These calculated values have been blurred a little, so none is exact

hexagonal La2O3, Ge_La-O_i pair
functional: approximate HSE06
charge-neutral pair binding energy: 1.54 eV

HfO2 (space group Pca21), substitutional Al on the Hf site adjacent to N on the O sublattice
functional: approximate HSE06
equilibrium binding energy at the conduction band's bottom: -0.38 eV

monoclinic ZrO2 (space group P21/c), hafnium in place of one zirconium atom paired with nitrogen replacing an oxygen atom
functional: approximate HSE06
binding energy of the complex formed via Hf_Zr(0) + N_O(+4) → Hf_Zr–N_O(+4): -0.17 eV

zinc-blende GaAs (space group F-43m), N_As-Te_As pair
functional: approximate HSE06
binding energy (positive if they attract) (N_As(0) + Te_As(+1) → N_As–Te_As(+1)): -0.18 eV

germanium, In occupying one Ge site adjacent to an interstitial Li atom
functional: approximate HSE06
binding energy (Fermi level at the valence band's top): 0.39 eV

wurtzite GaN (space group P63mc), substitutional Mg on the Ga site immediately neighbouring the Al_Ga substitutional defect
functional: approximate HSE06
E_B (neutral): 0.11 eV

rutile TiO2, extra, interstitial H atom beside Nb substituting for Ti
functional: approximate HSE06
remark: sensitive to the host's soft mode
binding energy (positive if they attract) (Nb_Ti(+1) + H_i(+1) → Nb_Ti–H_i(+2)): -0.04 eV

Hf0.5Zr0.5O2 in hafnia's polar orthorhombic form, with Hf and Zr in alternate (001) planes, W on the Hf site beside a Sr atom occupying a Hf site
functional: approximate HSE06
energy lowering upon pairing, Sr_Hf(-2) + W_Hf(-1) → Sr_Hf–W_Hf(-3): -0.06 eV

4H-SiC (space group P63mc), substitutional O on the C sublattice beside O at a C site
functional: approximate HSE06
binding energy (positive if they attract) (O_C(0) + O_C(0) + e⁻ → O_C–O_C(-1)): 1.64 eV

wurtzite ZnO (space group P63mc), Al atom occupying a Zn site paired with a Sn atom occupying a Zn site
functional: approximate HSE06
pair binding energy for a Fermi level at the valence band's top: -0.69 eV

bulk hexagonal BN, C at a B site beside a Be atom occupying a B site
functional: approximate HSE06
binding energy at E_F = the valence band's top: 0.74 eV

crystalline InGaZnO4, with Ga and Zn ordered in rows, Si on Ga's site next to Zn on Ga's site
functional: approximate HSE06
neutral binding energy: 3.03 eV

β-Ga2O3, Be on Ga's site next to a vacancy of Ga
functional: approximate HSE06
remark: Be_Ga–v_Ga can rearrange into a lower defect; v_Ga can rearrange into a lower defect
binding energy (positive if they attract) (Be_Ga(-1) + v_Ga(-1) → Be_Ga–v_Ga(-2)): -0.26 eV

cubic Sc2O3 (space group Ia-3), nitrogen on the oxygen site next to a hydrogen atom at an interstitial site
functional: approximate HSE06
binding energy (positive if they attract) (N_O(-1) + H_i(+1) → N_O–H_i(0)): 1.84 eV